Estimates for ideal, clean interfaces

At the ML-r2SCAN+rVV10 level, cubic RbI(100) on top of SiO2(100) [I-42d] shows a work of separation of 0.72 J m⁻².
According to ML-r2SCAN+rVV10, CsCl-type LiTl(111) on top of antifluorite Li2O(111) (remark: this method failed a lab check: work of separation) has a work of separation of 0.62 J m⁻².
According to ML-r2SCAN+rVV10, cubic SrHg(100) on top of fcc Pb(111) has a work of separation of 1.28 J m⁻².
At the ML-r2SCAN+rVV10 level, cubic LaZn(110) on top of hexagonal WC(10-11) shows a work of separation of 3.11 J m⁻².
At the ML-r2SCAN+rVV10 level, hexagonal MnBi(10-10) on top of fcc Co(100) shows a work of separation of 2.6 J m⁻².
At the ML-r2SCAN+rVV10 level, Au(001) deposited on Zr-terminated SrZrO3(010) (remark: this method failed a lab check: a work of adhesion's change between two substrates) shows a work of separation of 1 J m⁻².
According to ML-r2SCAN+rVV10, hexagonal Pt2B(0001) on top of rock-salt NdN(100) (remark: this method failed a lab check: work of separation) has a work of separation of 2.31 J m⁻².
At the ML-r2SCAN+rVV10 level, cubic YPd3(110) on top of cubic SrZrO3(110) (remark: this method failed a lab check: work of separation) shows a work of separation of 2.04 J m⁻².
According to ML-r2SCAN+rVV10, monoclinic Ga2O3(100) on top of tetragonal Ba2ZrO4(001) has a work of separation of 0.92 J m⁻².
At the ML-r2SCAN+rVV10 level, cubic SrO(100) on top of rhombohedral Sb2Te2Se(0001) shows a work of separation of 0.39 J m⁻².
At the ML-r2SCAN+rVV10 level, R-3m PtCoO2(01-12) on Fd-3m LuRh2(111) shows a work of separation of 3.31 J m⁻².
According to ML-r2SCAN+rVV10, I4/mcm Hf2Ge(211) on P6/mmm TiB2(10-12) has a work of separation of 4.33 J m⁻².